Formula & Theory & Remark & Result \\
\hline
amorphous Ge0.21Te0.16S0.63 & ML-r²SCAN+D3 & a learned potential made the glass & estimated energy gap excluding band tails 1.87 eV \\
amorphous As0.23Sb0.2Se0.57 & ML-HSE06 hybrid DFT & a learned potential made the glass & estimated energy gap excluding band tails 1.98 eV \\
amorphous Si0.7Mg0.2Ta0.1O1.85 & ML-HSE06 hybrid DFT & a learned potential made the glass & estimated bandgap energy with band tails included 5.21 eV \\
amorphous Ta0.57Ge0.22Ti0.17Sr0.04O2.245 & ML-r2SCAN meta-GGA & a learned potential made the glass & estimated bandgap energy with band tails included 3.42 eV \\
amorphous Si0.79Y0.09Ti0.06Ta0.06O1.985 & ML-r2SCAN meta-GGA & a learned potential made the glass & estimated bandgap energy with band tails included 3.74 eV \\
amorphous Si50Al41Ti9 oxynitride with 24% N & ML-HSE06 hybrid DFT & a learned potential made the glass & estimated bandgap energy with band tails included 3.41 eV \\
amorphous Ge0.05Si0.15Se0.66S0.14 & ML-r²SCAN+D3 & a learned potential made the glass & estimated energy gap excluding band tails 1.94 eV \\
amorphous Ge0.16As0.1Sb0.17Se0.57 & ML-HSE06 hybrid DFT & a learned potential made the glass & estimated energy gap excluding band tails 2.06 eV \\
amorphous Si0.12Sb0.17Se0.71 & ML-HSE06 hybrid DFT & a learned potential made the glass & estimated energy gap excluding band tails 2.00 eV \\
amorphous Ge0.25Sb0.04Te0.1Se0.61 & ML-r²SCAN+D3 & a learned potential made the glass & estimated energy gap excluding band tails 1.59 eV \\
amorphous TaYSiOxNy (Ta:Y:Si = 54:25:21, O:N = 88:12) & ML-HSE06 hybrid DFT & a learned potential made the glass & estimated bandgap energy with band tails included 4.13 eV \\
amorphous SiLaSrOxNy (Si:La:Sr = 58:31:11, O:N = 66:34) & ML-r2SCAN meta-GGA & a learned potential made the glass & estimated bandgap energy with band tails included 3.22 eV \\